## AlAsP (P fraction 0.5)/Ge interface grown on GaAs(110)
ML-HSE06 + SOC results
predicted second layer's gap: 0.70 eV

## In0.375Ga0.625As0.125P0.875/SiGe (Ge fraction 0.34375) interface grown on GaSb(001)
ML-HSE06 + SOC results
predicted second layer's gap: 0.184 eV

## ZnSTe (Te fraction 0.4375)/Ge interface grown on Zn0.125Cd0.875Se(001)
ML-HSE06 + SOC results
predicted second layer's gap: 0.223 eV

## Si/SiGe (Ge fraction 0.53125) interface grown on Si0.875Ge0.125(001)
ML-HSE06 + SOC results
predicted second layer's gap: 0.82 eV

## GaAsP (P fraction 0.8125)/ZnSSe (Se fraction 0.625) interface grown on Ge(001)
ML-HSE06 + SOC results
predicted second layer's gap: 2.28 eV

## In0.8125Ga0.1875As0.6875P0.3125/InGaAs (In fraction 0.4375) interface grown on GaAs(001)
ML-HSE06 + SOC results
predicted second layer's gap: 0.79 eV

## Si0.125Ge0.875/In0.25Al0.75As on Si0.46875Ge0.53125(001)
ML-HSE06 + SOC results
predicted second layer's gap: 1.59 eV

## GaAsP (P fraction 0.125)/GaAs interface grown on GaAs0.625P0.375(001)
ML-HSE06 + SOC results
predicted second layer's gap: 1.38 eV

## GaAs/InGaAs (In fraction 0.0625) interface grown on GaAs0.6875Sb0.3125(001)
ML-HSE06 + SOC results
predicted second layer's gap: 0.86 eV

## In0.1875Ga0.8125N/In0.25Al0.75N on GaN(0001)
ML-HSE06 + SOC results
predicted second layer's gap: 3.46 eV

## InGaP (In fraction 0.5)/ZnMgS (Zn fraction 0.4375) interface grown on Si0.75Ge0.25(001)
ML-HSE06 + SOC results
predicted second layer's gap: 3.70 eV

## InAlAs (In fraction 0.8125)/InSb interface grown on InAs(001)
ML-HSE06 + SOC results
predicted second layer's gap: 0.130 eV